Rough figures, taken from calculations and perturbed at random

HfO2 in Pca21, Mg at a site normally held by Hf immediately neighbouring substitutional Sc on the Hf site | approximate HSE06 (remark: the host may rearrange around Mg_Hf–Sc_Hf(+1); the host may rearrange around Mg_Hf(+1)) | reaction energy gain for Mg_Hf(+1) + Sc_Hf(0) → Mg_Hf–Sc_Hf(+1) 0.81 eV
4H-SiC, +1 state of In atom at an interstitial site | approximate HSE06 | migration energy (within the (0 0 1) plane) 3.2 eV